Estimates from a network trained on simulations for real and hypothetical materials (not first-principles results):

Calculations on KTaO₃/Ba₀.₅Pb₀.₅TiO₃ (substrate: BaTiO₃(001)) with an ML model of a dielectric-dependent hybrid + SOC (remark: this method failed a lab check) yield a barrier height for holes going from the first layer to the second layer of -0.95 eV.